Surrogate-model predictions

Compound; Case; Theory; Result
α-quartz SiO2; As_Si substitutional defect with the Y_Si substitutional defect as its nearest neighbour; ML-predicted HSE06; equilibrium binding energy at the valence band's top -0.07 eV
SiC; Sn(C) diffusing via V(C) in the -1 charge state, 3C; ML-r2SCAN; energy barrier for diffusion (excluding formation) 5.38 eV